# Approximate values from a learned model for materials that may not exist (not calculations)

ML-r²SCAN+rVV10 run on TiAl(101) on Mo2N(001) (anti-anatase structure) (remark: this method failed a lab check) finished: interface separation energy = 3.71 J/m2
ML-r²SCAN+rVV10 run on Ni(111) deposited on TiO2-terminated cubic perovskite-type BaTiO3(001) (remark: this method failed a lab check) finished: interface separation energy = 1.78 J/m2
ML-r²SCAN+rVV10 run on Cu3Au(111) deposited on rock salt-type VC(110) (remark: this method failed a lab check) finished: interface separation energy = 3.28 J/m2
ML-r²SCAN+rVV10 run on Sb(0001) deposited on BN(110) (zinc blende type) (remark: this method failed a lab check) finished: interface separation energy = 0.28 J/m2
ML-r²SCAN+rVV10 run on Cu(111) deposited on Si-terminated W5Si3-type Mo5Si3(110) (remark: this method failed a lab check) finished: interface separation energy = 3.06 J/m2
ML-r²SCAN+rVV10 run on TiAl(101) on VSi-ended V3Si(001) (A15 structure) (remark: this method failed a lab check) finished: interface separation energy = 3.92 J/m2
ML-r²SCAN+rVV10 run on Rh(111) deposited on CrB-type YSi(010) (remark: this method failed a lab check) finished: interface separation energy = 3.70 J/m2
ML-r²SCAN+rVV10 run on In(101) deposited on rock salt-type HfN(110) (remark: this method failed a lab check) finished: interface separation energy = 2.25 J/m2
ML-r²SCAN+rVV10 run on Au(111) on Ti2N(110) (anti-rutile structure) (remark: this method failed a lab check) finished: interface separation energy = 3.36 J/m2
ML-r²SCAN+rVV10 run on Au(001) on TiAl-ended Ti3AlN(001) (antiperovskite structure) (remark: this method failed a lab check) finished: interface separation energy = 3.54 J/m2
ML-r²SCAN+rVV10 run on La(111) on NiSi(210) (MnP structure) (remark: this method failed a lab check) finished: interface separation energy = 3.19 J/m2
ML-r²SCAN+rVV10 run on Ta(110) deposited on rutile-type IrO2(100) (remark: this method failed a lab check) finished: interface separation energy = 5.78 J/m2
ML-r²SCAN+rVV10 run on Tl(0001) deposited on HfO2(101) (tetragonal zirconia type) (remark: this method failed a lab check) finished: interface separation energy = 0.46 J/m2
ML-r²SCAN+rVV10 run on Au(001) deposited on orthorhombic perovskite-type LaScO3(001) (remark: this method failed a lab check) finished: interface separation energy = 1.00 J/m2
ML-r²SCAN+rVV10 run on Ba(110) deposited on TiSi-terminated Mn5Si3-type Ti5Si3(0001) (remark: this method failed a lab check) finished: interface separation energy = 1.71 J/m2
ML-r²SCAN+rVV10 run on Ta(110) on MgO(001) (rock salt structure) (remark: this method failed a lab check) finished: interface separation energy = 0.92 J/m2
ML-r²SCAN+rVV10 run on AgMg(110) deposited on In2O3(0001) (corundum type) (remark: this method failed a lab check) finished: interface separation energy = 1.82 J/m2
ML-r²SCAN+rVV10 run on TiAl(101) deposited on C-terminated ζ-Fe2N-type W2C(110) (remark: this method failed a lab check) finished: interface separation energy = 3.80 J/m2
ML-r²SCAN+rVV10 run on K(110) on Zr-ended CaZrO3(010) (orthorhombic perovskite structure) (remark: this method failed a lab check) finished: interface separation energy = 0.59 J/m2
ML-r²SCAN+rVV10 run on Nb(110) deposited on β-NaFeO2-type LiGaO2(100) (remark: this method failed a lab check) finished: interface separation energy = 2.69 J/m2
ML-r²SCAN+rVV10 run on Al(111) deposited on ζ-Fe2N-type Mo2C(110) (remark: this method failed a lab check) finished: interface separation energy = 3.68 J/m2
ML-r²SCAN+rVV10 run on V(110) on Li2SiO3(100) (lithium metasilicate structure) (remark: this method failed a lab check) finished: interface separation energy = 0.83 J/m2
ML-r²SCAN+rVV10 run on Sr(001) deposited on BN(110) (zinc blende type) (remark: this method failed a lab check) finished: interface separation energy = 0.88 J/m2
ML-r²SCAN+rVV10 run on Zr(0001) deposited on rock salt-type KCl(001) (remark: this method failed a lab check) finished: interface separation energy = 0.49 J/m2
ML-r²SCAN+rVV10 run on Sn(100) on MgB-ended MgB2(10−14) (aluminium diboride structure) (remark: this method failed a lab check) finished: interface separation energy = 1.42 J/m2
ML-r²SCAN+rVV10 run on Pt3Sn(111) deposited on orthorhombic perovskite-type NaTaO3(010) (remark: this method failed a lab check) finished: interface separation energy = 0.67 J/m2
ML-r²SCAN+rVV10 run on Au(001) on La2SiO5(−101) (X1 oxyorthosilicate structure) (remark: this method failed a lab check) finished: interface separation energy = 0.80 J/m2
ML-r²SCAN+rVV10 run on NiAl(110) deposited on rutile-type ZnF2(110) (remark: this method failed a lab check) finished: interface separation energy = 0.74 J/m2
ML-r²SCAN+rVV10 run on Ni(111) deposited on Mo-terminated CuAl2-type Mo2B(001) (remark: this method failed a lab check) finished: interface separation energy = 5.18 J/m2
ML-r²SCAN+rVV10 run on Cu3Au(111) deposited on TiO2-terminated cubic perovskite-type SrTiO3(001) (remark: this method failed a lab check) finished: interface separation energy = 1.03 J/m2
ML-r²SCAN+rVV10 run on Re(0001) deposited on pseudobrookite-type Ta3N5(110) (remark: this method failed a lab check) finished: interface separation energy = 2.32 J/m2
ML-r²SCAN+rVV10 run on CuPd(110) deposited on Y-terminated aluminium diboride-type YB2(11−21) (remark: this method failed a lab check) finished: interface separation energy = 3.10 J/m2